{"formula": "ClNiRuZn", "sg": "I4̄m2, #119", "xc": "ML-DFT (r2SCAN)", "ρ_0λ along the best axis [×10⁻¹⁶ Ω m²]": 15.5}
{"formula": "Y3ScCuNi3", "sg": "P42/mcm", "xc": "ML-DFT (r2SCAN)", "ω_p,min [eV]": 2.99}
{"formula": "TlIBr₄", "sg": "I4/mcm, #140", "xc": "ML-r²SCAN+rVV10 shifted to the HSE06 gap", "maximum theoretical PV efficiency for a 0.5-micrometer-thick absorber (direct absorption only) [%]": 11.2}
{"formula": "Cu3Au(111) on ZnTiO3(0001) (ilmenite structure)", "xc": "ML-r²SCAN+rVV10", "interface spacing [Å]": 1.99}
{"formula": "Sr₄NO₂", "sg": "I4/mmm, #139", "xc": "ML-r²SCAN+rVV10", "reflectance at 650 nm [%]": 7.6}
{"formula": "Pd2TiSn", "sg": "P-4", "xc": "ML-DFT (r2SCAN)", "imaginary part of the interband dielectric function at 0.75 eV": 35.5}
{"formula": "Y₃Bi₅O₁₂", "sg": "P2₁2₁2, #18", "xc": "ML-r²SCAN+U", "estimated change in the smallest direct energy gap per unit volumetric strain [eV]": 2.04}
{"formula": "SrPtF₆", "sg": "P3̄1c, #163", "xc": "ML-r²SCAN shifted to the HSE06 gap", "estimated excess of the optical onset over the energy gap [eV]": 0.124}